# Properties predicted by machine learning for real and hypothetical materials (not first-principles results)

With ML-r2SCAN, we obtain for Co and Pd on each other's sites in tetragonal Pd<sub>4</sub>Co<sub>3</sub> (P4/ncc) (charge: 0) a site-exchange energy for two neighboring atoms of 0.22 eV.
Calculations on trigonal Mo<sub>6</sub>Mg<sub>3</sub>Na<sub>2</sub>O<sub>16</sub> (P-3m1) with ML-HSE06 yield an estimated electronic band gap of 2.45 eV.
Calculations on tetragonal In<sub>2</sub>YBa (P4/mmm) with ML-r²SCAN+rVV10 yield an estimated electronic band gap of 0.00 eV.
With ML-r²SCAN+rVV10, we obtain for an orthorhombic TaSb<sub>2</sub>Ir<sub>5</sub>(110) slab (F222) a WF of 4.74 eV.
Calculations on a rhombohedral HgK<sub>4</sub>As<sub>2</sub>(10-11) slab (R-3m) with ML-r²SCAN+rVV10 yield a γ<sub>surf</sub> of 0.27 J m-2.
Calculations on interstitial As in B7AsP6 (P3m1) with ML-r²SCAN with HSE06 band edges (remark: further charges may be stable) yield a trap level E<sub>t</sub> − E<sub>v</sub> (1-/0) of 1.09 eV.
With ML-r²SCAN+rVV10, we obtain for monoclinic RhPtAg<sub>2</sub>Ba<sub>3</sub> (C2/m) a formation enthalpy of -0.37 eV/atom.
Calculations on orthorhombic Li<sub>2</sub>Si<sub>2</sub>O<sub>5</sub> (Imm2) with ML-r²SCAN+rVV10 yield an effective mass (holes) of 3.9 m_e.
Calculations on a hexagonal InBN<sub>2</sub>(10-10) slab (P6<sub>3</sub>/mmc) (from the bulk band edges) with ML-r2SCAN yield an ionisation energy of 5.27 eV.
Calculations on neutral v<sub>O</sub> in monoclinic RuHfCa<sub>2</sub>O<sub>6</sub> (P2<sub>1</sub>/c) (under oxygen-rich conditions) with ML-r2SCAN yield an E<sub>f</sub> of 4.75 eV.
With ML-r²SCAN+rVV10, we obtain for orthorhombic Ge<sub>5</sub>Te<sub>4</sub>S (Pmmm) (remark: without LO-TO splitting) a highest optical phonon frequency at Γ of 203 cm⁻¹.
With ML-r2SCAN, we obtain for the (01-11) surface of Ti4Al2N (P-3m1) a WF of 4.03 eV.
With ML-r²SCAN+rVV10, we obtain for monolayer GaSe on VN(100) an unrelaxed W<sub>sep</sub> of 0.44 J m-2.
With ML-RPBE, we obtain for the (100) surface of MgBeSn2As4 (I-4) a DFT-RPBE adsorption energy E<sub>ads</sub> of H of 0.07 eV.
With ML-HSE06, we obtain for an orthorhombic Cd<sub>2</sub>SiAs<sub>4</sub>(001) slab (Pnma) (from the bulk band edges) an ionisation energy of 4.90 eV.
With ML-r2SCAN, we obtain for a hexagonal IrNbAs(11-21) slab (P-62m) a γ<sub>surf</sub> of 1.30 J m-2.
Calculations on a-Hf<sub>21.1</sub>Al<sub>9</sub>Sr<sub>9</sub>O<sub>53.6</sub>N<sub>7.3</sub> with ML-r²SCAN with HSE06's shift (remark: a learned potential made the glass; this method failed a lab check) yield an estimated optical band gap (Tauc) of 4.41 eV.
Calculations on C<sub>As</sub> in orthorhombic NaW<sub>2</sub>O<sub>9</sub>As (P2<sub>1</sub>2<sub>1</sub>2<sub>1</sub>) with ML-HSE06 (remark: further charges may be stable) yield a trap level E<sub>t</sub> − E<sub>v</sub> (0/1+) of 0.87 eV.
Calculations on the (010) surface of Ba2MgMn2Zn5Ga8 (Pbam) with ML-r2SCAN yield a WF of 3.51 eV.
Calculations on amorphous In30As10Se52Te8 with ML-r²SCAN+rVV10 (remark: a learned potential made the glass) yield a ρ of 5.37 g/cm^3.
With ML-r²SCAN+rVV10 with HSE06 band edges, we obtain for a Nb<sub>3</sub>Au (100) contact on B<sub>6</sub>As (10-11) (remark: this method failed a lab check) an n-type Schottky barrier height of 1.27 eV.
With ML-HSEsol, we obtain for anticotunnite Rb<sub>2</sub>S an ε<sub>s</sub> of 8.4.
Calculations on orthorhombic ZnPd<sub>3</sub>Sr<sub>4</sub> (Pmm2) with ML-r2SCAN yield a formation enthalpy of -0.53 eV/atom.
Calculations on a-Zr<sub>26.3</sub>Ti<sub>4.4</sub>La<sub>4.1</sub>Si<sub>2.2</sub>O<sub>44.7</sub>N<sub>18.3</sub> with ML-r²SCAN+rVV10 (remark: a learned potential made the glass) yield a Young modulus of 134 GPa.
Calculations on a film of K<sub>2</sub>PdCl<sub>4</sub> (001) on ScAlN<sub>2</sub> (110) [wurtzite (10-10)] with ML-r²SCAN+rVV10 (remark: this method failed a lab check) yield a work per unit area to separate the interface into two free surfaces of 0.60 J m-2.
Calculations on the (-111) surface of SrY2O4 (P-1) with ML-r2SCAN yield an ionisation energy of 4.89 eV.
Calculations on rhombohedral Ti<sub>2</sub>SbSe<sub>2</sub> (R-3m) with ML-r²SCAN+rVV10 yield an estimated electronic band gap of 0.00 eV.
With ML-r2SCAN, we obtain for triclinic YSc<sub>3</sub>B<sub>4</sub>O<sub>12</sub> (P-1) a shear modulus of 73 GPa.
With ML-r2SCAN, we obtain for an orthorhombic Mo<sub>3</sub>Zr(010) slab (Immm) a WF of 4.39 eV.
Calculations on orthorhombic Ni<sub>4</sub>Sb (Imma) with ML-r2SCAN yield an estimated electronic band gap of 0.00 eV.
Calculations on the In<sub>x</sub>Ga<sub>1−x</sub>As (x = 0.3125)–Al<sub>x</sub>Ga<sub>1−x</sub>As (x = 0.25) heterointerface, pseudomorphic on In<sub>0.25</sub>Ga<sub>0.75</sub>As(001) with ML-HSE06 + SOC (remark: this method failed a lab check) yield an E<sub>c</sub>(Al<sub>0.25</sub>Ga<sub>0.75</sub>As) - E<sub>c</sub>(In<sub>0.3125</sub>Ga<sub>0.6875</sub>As) of 0.43 eV.
With ML-r²SCAN, without spin-orbit coupling, over all directions, we obtain for monoclinic GaInTl<sub>2</sub>Te<sub>4</sub> (P2<sub>1</sub>) a m<sub>e</sub>* of 0.38 m_e.